The numbers that follow are not calculations or measurements: all are machine-learned estimates of what the specified method would give. Some random noise has been added.

The surrogate HSE06 number for the binding energy E_b for neutral defects (positive = bound) of the tellurium-oxygen pair (Te_{O}–O_{i}) in α-SnO is -0.52 eV.
The surrogate r²SCAN prediction for the separation energy per unit area (after relaxation, impurity kept on the side that minimizes the energy) of the interface between TiN (001) and Mo-ended Mo<sub>2</sub>B (001) containing C impurities at 6.5e14 cm⁻² (remark: not checked against measurements) is about 0.95 J m⁻².
Method: surrogate HSE06; property: binding energy for neutral pair from neutral constituents (positive means attraction); structure: Cl_O–Vac_Sn in cassiterite (SnO₂); value: 5.0 eV.
Modelling a complex of a carbon atom occupying an oxygen lattice site and a vacant beryllium site in wurtzite BeO with surrogate HSE06, one finds that the binding energy (positive if they attract) (between neutral defects) is 4.7 eV.
For reference, the surrogate r²SCAN interface segregation energy (referenced to the dopant inside the semiconductor, negative if the best interface site attracts it) for one Hf atom in an interstitial position placed at the Y<sub>5</sub>Sn<sub>3</sub>-on-Si (001) interface (remark: an idealized interface) is -1.7 eV.
Question: For an overlayer of W (110) on HfN (110) with Cl at an areal density of 10.4 nm^-2 at the buried interface (remark: not checked against measurements), what is the relaxed work of separation (impurity left on the energetically preferred surface) in surrogate r²SCAN? Answer: 0.5 J m⁻².
Result for one Cr atom in an interstitial position at the boundary between Si (111) and a film of Mo<sub>3</sub>Ge (A15) (remark: an idealized interface), surrogate r²SCAN level, segregation energy (negative when the best interface site is more stable than a site inside the semiconductor): -1.7 eV.
In the case of one Pt atom in an interstitial position added to a vacancy decorated with one Te on adjacent substitutional sites in Ge, the trap binding energy (last interstitial only, all species neutral, positive if trapped) from surrogate HSE06 is about 3.8 eV.
The table lists the surrogate r²SCAN interface segregation energy (referenced to the dopant inside the semiconductor, negative if the best interface site attracts it) for substitutional Se on the Si site at the boundary between Si (001) and a film of Lu<sub>0.8</sub>Ti<sub>0.2</sub>O<sub>1.6</sub> (remark: an idealized interface; a learned potential made the glass) as -1.1 eV.
For Be substituting for Si at the buried interface of TaB<sub>2</sub>-covered Si (001) (remark: an idealized interface), surrogate r²SCAN gives the segregation energy as -1.5 eV.
For Pd at an interstitial site at the interface that Si (001) forms with PtGe<sub>2</sub> (remark: an idealized interface), the surrogate r²SCAN interface segregation energy (lowest-energy interface site minus semiconductor bulk site) is -2.0 eV.
Note that the surrogate r²SCAN work of separation for the Ag (111)/InTaO<sub>4</sub> (010) stack with H at 1 monolayer coverage between the layers (remark: not checked against measurements) is 0.6 J m⁻².
Q: What is the surrogate HSE06 binding energy (positive if they attract) (between neutral defects) for a Fe–Se defect pair (FeSi–SeSi) in zinc blende Si$_{0.5}$Ge$_{0.5}$ (an ordered alloy)? A: about 1.5 eV.
